Estimates, from a fitted model

Columns: ML-estimated dielectric constant; ML-estimated thermal conductivity κ [W m⁻¹ K⁻¹]
Ca5Ta2Nb2O15, 34, 1.45
Mg8Mn2Ge3O18, 10, 4.12
BaTa4O11, 46, 2.48
Mg2Ho3Sb3O14, 16, 2.46
Ta2Mg5Sb2O15 (P-3m1, #164), 15, 3.07
MgO6SrTi2, 220, 3.95
KZr2Ru0.9Nb0.1O6, 24, 3.13
Ba5Sb2Nb2O15, 24, 1.51